Estimates for ideal, clean interfaces

Q: What does ML-estimated r2SCAN+rVV10 give for Fdd2 Ba3P4(110) on I-4 ZnAl2Te4(100)?
A: The ideal work of separation is 0.56 J m⁻².

Q: What does ML-estimated r2SCAN+rVV10 give for cubic lanthanum monoselenide (100) deposited on tetragonal SrGa$_4$(103)?
A: The ideal work of separation is 1.19 J m⁻².

Q: What does ML-estimated r2SCAN+rVV10 give for orthorhombic palladium monosilicide (111) deposited on cubic cadmium selenide (110) (remark: this method failed a lab check: work of separation)?
A: The ideal work of separation is 1.03 J m⁻².

Task: estimate the ML-estimated r2SCAN+rVV10 result for tetragonal tungsten monoboride (001) deposited on cubic germanium telluride (100) (remark: this method failed a lab check: work of separation).
Answer: ideal work of separation 1.72 J m⁻²

Task: estimate the ML-estimated r2SCAN+rVV10 result for tetragonal CoPt(101) deposited on tetragonal ditungsten boride (101).
Answer: ideal work of separation 4.42 J m⁻²

Task: estimate the ML-estimated r2SCAN+rVV10 result for orthorhombic zirconia(100) deposited on cubic CsHgF$_3$(100).
Answer: ideal work of separation 1.4 J m⁻²

Q: What does ML-estimated r2SCAN+rVV10 give for cubic lead(111) deposited on hexagonal Nb$_2$AlC(10-10)?
A: The ideal work of separation is 1.65 J m⁻².

Q: What does ML-estimated r2SCAN+rVV10 give for tetragonal InGaAs$_2$(100) [zincblende (110)] deposited on orthorhombic gadolinium scandate (001)?
A: The ideal work of separation is 1.4 J m⁻².

Task: estimate the ML-estimated r2SCAN+rVV10 result for cubic gold(100) deposited on hexagonal cadmium(10-10).
Answer: ideal work of separation 2.28 J m⁻²

Q: What does ML-estimated r2SCAN+rVV10 give for cubic SrTl(110) deposited on orthorhombic barium zinc fluoride (010) (remark: this method failed a lab check: work of separation)?
A: The ideal work of separation is 0.87 J m⁻².

Q: What does ML-estimated r2SCAN+rVV10 give for tetragonal indium(110) deposited on orthorhombic antimony trisulfide (101) (remark: this method failed a lab check: work of separation)?
A: The ideal work of separation is 0.5 J m⁻².

Q: What does ML-estimated r2SCAN+rVV10 give for F-43m SiC(111)B on Pnnm FeAs2(001)?
A: The ideal work of separation is 2.85 J m⁻².

Task: estimate the ML-estimated r2SCAN+rVV10 result for gallium selenide (0001) [P-6m2] deposited on rhombohedral antimony telluride (0001).
Answer: ideal work of separation 0.22 J m⁻²

Q: What does ML-estimated r2SCAN+rVV10 give for Fm-3m KCl(100) on P63/mmc BaAgP(10-10)?
A: The ideal work of separation is 0.44 J m⁻².

Task: estimate the ML-estimated r2SCAN+rVV10 result for rhodium(111) deposited on zircon-type yttrium orthovanadate (110) (remark: this method failed a lab check: a work of adhesion's change between two substrates).
Answer: ideal work of separation 1.01 J m⁻²

Task: estimate the ML-estimated r2SCAN+rVV10 result for cubic niobium carbide (100) deposited on rhombohedral Mo$_3$Te$_4$(10-11).
Answer: ideal work of separation 0.97 J m⁻²

Task: estimate the ML-estimated r2SCAN+rVV10 result for orthorhombic calcium zirconate (100) deposited on cubic potassium magnesium hydride (110).
Answer: ideal work of separation 2.01 J m⁻²

Q: What does ML-estimated r2SCAN+rVV10 give for tantalum nitride (11-20) [P-62m] deposited on tetragonal NbRu(101)?
A: The ideal work of separation is 4.01 J m⁻².

Q: What does ML-estimated r2SCAN+rVV10 give for cubic actinium(111) deposited on cubic V$_3$Sb(111)?
A: The ideal work of separation is 2.54 J m⁻².

Task: estimate the ML-estimated r2SCAN+rVV10 result for cubic vanadium nitride (100) deposited on cubic RbHgF$_3$(100) (remark: this method failed a lab check: work of separation).
Answer: ideal work of separation 2.34 J m⁻²

Q: What does ML-estimated r2SCAN+rVV10 give for F-43m NbRuSb(100) on F-43m GaSb(100)?
A: The ideal work of separation is 2.13 J m⁻².

Task: estimate the ML-estimated r2SCAN+rVV10 result for cubic titanium carbide (100) deposited on trigonal samarium oxysulfide (0001) (remark: this method failed a lab check: work of separation).
Answer: ideal work of separation 1.05 J m⁻²

Q: What does ML-estimated r2SCAN+rVV10 give for cubic LuPd(100) deposited on hexagonal lead iodide (0001) [4H polytype] (remark: this method failed a lab check: work of separation)?
A: The ideal work of separation is 1.13 J m⁻².

Task: estimate the ML-estimated r2SCAN+rVV10 result for P6/mmm SrAg5(10-10) on R-3m Bi2Te2Se(0001) (remark: this method failed a lab check: work of separation).
Answer: ideal work of separation 0.96 J m⁻²

Task: estimate the ML-estimated r2SCAN+rVV10 result for orthorhombic TaNi$_3$(100) deposited on cubic silver(110).
Answer: ideal work of separation 2.81 J m⁻²

Q: What does ML-estimated r2SCAN+rVV10 give for tetragonal indium(001) deposited on orthorhombic zinc germanium nitride (010) (remark: this method failed a lab check: work of separation)?
A: The ideal work of separation is 1.49 J m⁻².

Q: What does ML-estimated r2SCAN+rVV10 give for trigonal silver subfluoride (10-10) deposited on rhombohedral copper aluminum oxide (01-12) (remark: this method failed a lab check: work of separation)?
A: The ideal work of separation is 1.32 J m⁻².

Q: What does ML-estimated r2SCAN+rVV10 give for cubic nickel monoaluminide (110) deposited on monoclinic SrGa$_4$O$_7$(110) (remark: this method failed a lab check: work of separation)?
A: The ideal work of separation is 1.79 J m⁻².

Q: What does ML-estimated r2SCAN+rVV10 give for rhombohedral barium orthovanadate (01-12) deposited on orthorhombic calcium stannate (100)?
A: The ideal work of separation is 1.19 J m⁻².

Task: estimate the ML-estimated r2SCAN+rVV10 result for rhombohedral lanthanum aluminate (10-14) deposited on cubic cesium tellurium chloride (110).
Answer: ideal work of separation 0.32 J m⁻²

Q: What does ML-estimated r2SCAN+rVV10 give for cubic cobalt(100) deposited on orthorhombic platinum monogermanide (001)?
A: The ideal work of separation is 2.97 J m⁻².

Q: What does ML-estimated r2SCAN+rVV10 give for Cmcm ScSi(001) on I4/mcm W2B(001)?
A: The ideal work of separation is 3.55 J m⁻².